{"compound": "monoclinic C9H16N3O2Nb", "space_group": "P2_1", "method": "ML-r²SCAN+SOC", "SOC-induced conduction-band spin splitting [meV]": 0.1}
{"compound": "NiSb2O3Cl2", "space_group": "Pnma", "method": "ML-r²SCAN+SOC", "SOC-induced conduction-band spin splitting [meV]": 0.0}
{"compound": "Ba2Mg3CaS6", "space_group": "C2/m", "method": "ML-r²SCAN+SOC", "SOC-induced conduction-band spin splitting [meV]": 0.0}
{"compound": "triclinic F48Mg8PoSi7", "space_group": "P-1", "method": "ML-r²SCAN+SOC", "SOC-induced conduction-band spin splitting [meV]": 0.0}
{"compound": "CaYInBr6", "space_group": "P-31c", "method": "ML-r²SCAN+SOC", "SOC-induced conduction-band spin splitting [meV]": 0.0}
{"compound": "monoclinic Cl8Gd4H3Li", "space_group": "Pm", "method": "ML-r²SCAN+SOC", "SOC-induced conduction-band spin splitting [meV]": 12.1}
{"compound": "monoclinic AuBrCl2Tl", "space_group": "C2/m", "method": "ML-r²SCAN+SOC", "SOC-induced conduction-band spin splitting [meV]": 0.0}
{"compound": "Sr5Pd2O9", "space_group": "P321", "method": "ML-r²SCAN+SOC", "SOC-induced conduction-band spin splitting [meV]": 0.5}
{"compound": "Se17H16O3", "space_group": "P21", "method": "ML-r²SCAN+SOC", "SOC-induced conduction-band spin splitting [meV]": 3.7}
{"compound": "NaFeAgRhF8", "space_group": "P21", "method": "ML-r²SCAN+SOC", "SOC-induced conduction-band spin splitting [meV]": 1.1}
{"compound": "tetragonal Ag2KPSe4", "space_group": "I-42m", "method": "ML-r²SCAN+SOC", "SOC-induced conduction-band spin splitting [meV]": 0.0}
{"compound": "orthorhombic H4Mg2Ru", "space_group": "Cmcm", "method": "ML-r²SCAN+SOC", "SOC-induced conduction-band spin splitting [meV]": 0.0}